{"formula": "Li5Mn2AlF12", "sg": "P-1", "xc": "ML-r2SCAN+U", "predicted band gap [eV]": 4.4}
{"formula": "Y4Zr3Zn3In7", "sg": "P-3m1", "xc": "ML-r²SCAN", "predicted band gap [eV]": 0.0}
{"formula": "intermetallic MnNi2Fe6", "sg": "P-1", "xc": "ML-r²SCAN", "predicted band gap [eV]": 0.0}
{"formula": "Ca2Pt3RhGe4 (calcium platinum rhodium germanide)", "sg": "R3m", "xc": "ML-r²SCAN", "predicted band gap [eV]": 0.0}
{"formula": "NaLu2F7 (sodium lutetium fluoride)", "sg": "R-3m", "xc": "ML-r²SCAN", "predicted band gap [eV]": 7.1}
{"formula": "ordered Ba0.75Sr0.25Ni", "sg": "Pmm2", "xc": "ML-r²SCAN", "predicted band gap [eV]": 0.0}
{"formula": "Zn7In16TcO56", "sg": "P1", "xc": "ML-r²SCAN", "predicted band gap [eV]": 0.9}
{"formula": "intermetallic NaTiAl3", "sg": "I-4m2", "xc": "ML-r²SCAN", "predicted band gap [eV]": 0.0}
{"formula": "Zr5Fe4B8Mo2Ru3", "sg": "R-3m", "xc": "ML-r²SCAN", "predicted band gap [eV]": 0.0}
{"formula": "Ni9O13 (nickel oxide)", "sg": "C2/m", "xc": "ML-r2SCAN+U", "predicted band gap [eV]": 0.6}
{"formula": "KNaMgO2", "sg": "Cccm", "xc": "ML-r2SCAN+U", "predicted band gap [eV]": 3.5}
{"formula": "Sn4TiO5 (tin titanium oxide)", "sg": "Immm", "xc": "ML-r²SCAN", "predicted band gap [eV]": 0.0}
{"formula": "NbPt8", "sg": "I4/mmm", "xc": "ML-r²SCAN", "predicted band gap [eV]": 0.0}
{"formula": "GdP9RuN6O7", "sg": "Cc", "xc": "ML-optB86b-vdW", "predicted band gap [eV]": 2.0}
{"formula": "intermetallic Pu3Hf4Ta2Ru9", "sg": "R-3", "xc": "ML-r²SCAN", "predicted band gap [eV]": 0.0}
{"formula": "MgW2Si2 (magnesium tungsten silicide)", "sg": "P4/mbm", "xc": "ML-r²SCAN", "predicted band gap [eV]": 0.0}